Machine-learning estimates for possibly hypothetical materials

Formula, Functional, Remark, ε(0)
"amorphous Te-P-S (7 at.% P and 3 at.% S, balance Te)", ML-r²SCAN, a learned potential made the glass, 37.9
amorphous B37Si32P31 oxide, ML-r²SCAN, a learned potential made the glass, 4.06
"amorphous Te-Sb-As (28 at.% Sb and 23 at.% As, balance Te)", ML-r²SCAN, a learned potential made the glass, 38.6
amorphous Fe49Ti41Te10 oxide, ML-r²SCAN, a learned potential made the glass, 21.6
amorphous silicon niobium oxide (Nb/(Si+Nb) = 0.29), ML-r²SCAN, a learned potential made the glass, 6.27
"amorphous hafnium zirconium sodium oxide (Zr/(Hf+Zr+Na) = 0.37, Na/(Hf+Zr+Na) = 0.1)", ML-r²SCAN, a learned potential made the glass, 20.0
amorphous Sn67W21Mg12 oxide, ML-r²SCAN, a learned potential made the glass, 14.0
amorphous Al-B-O (cation ratio Al:B = 84:16), ML-r²SCAN, a learned potential made the glass, 7.7
"amorphous barium hafnium silicon oxide (Hf/(Ba+Hf+Si) = 0.18, Si/(Ba+Hf+Si) = 0.17)", ML-r²SCAN, a learned potential made the glass, 14.9
"amorphous Se-W-Ge (34 at.% W and 29 at.% Ge, balance Se)", ML-r²SCAN, a learned potential made the glass, 16.6
"amorphous SiZrMgON (27.1 at.% Si, 7.3 at.% Zr, 3.8 at.% Mg, 40.2 at.% O and 21.6 at.% N)", ML-r²SCAN, a learned potential made the glass, 9.0
"amorphous H-Mg-N-O (26 at.% Mg, 16 at.% N and 9 at.% O, balance H, ρ = 2.982 g/cm³)", ML-r²SCAN, a learned potential made the glass, 9.4